{"formula": "In0.6875Ga0.3125As/In0.25Al0.75As0.1875Sb0.8125 on In0.47Al0.53As(110)", "xc": "ML-HSE06 + spin-orbit coupling", "remark": "this method failed a lab check", "valence-band edge of In0.6875Ga0.3125As above that of In0.25Al0.75As0.1875Sb0.8125 [eV]": -0.48}
{"formula": "In0.125Al0.875Sb/Al0.9375Ga0.0625Sb on InAs(001)", "xc": "ML-HSE06 + spin-orbit coupling", "remark": "this method failed a lab check", "valence-band edge of In0.125Al0.875Sb above that of Al0.9375Ga0.0625Sb [eV]": 0.07}
{"formula": "Ge0.34375Si0.65625/Ge0.875Si0.125 heterojunction, strained to Si0.25Ge0.75 (001)", "xc": "ML-HSE06 + spin-orbit coupling", "remark": "this method failed a lab check", "valence-band edge of Si0.65625Ge0.34375 above that of Si0.125Ge0.875 [eV]": -0.36}
{"formula": "Al0.0625Ga0.9375N/Mg0.0625Cd0.25Zn0.6875O on GaN(10−10)", "xc": "ML-HSE06 + spin-orbit coupling", "remark": "this method failed a lab check", "valence-band edge of Al0.0625Ga0.9375N above that of Mg0.0625Cd0.25Zn0.6875O [eV]": -0.14}
{"formula": "In0.75Ga0.25As0.5625P0.4375/In0.625Al0.375As0.5625P0.4375 heterojunction, strained to InP (001)", "xc": "ML-HSE06 + spin-orbit coupling", "remark": "this method failed a lab check", "valence-band edge of In0.75Ga0.25As0.5625P0.4375 above that of In0.625Al0.375As0.5625P0.4375 [eV]": 0.18}
{"formula": "In0.25Ga0.75As0.8125P0.1875/Ge0.25Si0.75 heterojunction, strained to Si0.875Ge0.125 (001)", "xc": "ML-HSE06 + spin-orbit coupling", "remark": "this method failed a lab check", "valence-band edge of In0.25Ga0.75As0.8125P0.1875 above that of Si0.75Ge0.25 [eV]": 0.28}
{"formula": "Ge0.875Si0.125/Sn0.03125Si0.96875 heterojunction, strained to Si (001)", "xc": "ML-HSE06 + spin-orbit coupling", "remark": "this method failed a lab check", "valence-band edge of Si0.125Ge0.875 above that of Si0.96875Sn0.03125 [eV]": 0.79}
{"formula": "In0.3125Ga0.6875Sb/AlAs0.125Sb0.875 on In0.25Al0.75As(001)", "xc": "ML-HSE06 + spin-orbit coupling", "remark": "this method failed a lab check", "valence-band edge of In0.3125Ga0.6875Sb above that of AlAs0.125Sb0.875 [eV]": 0.69}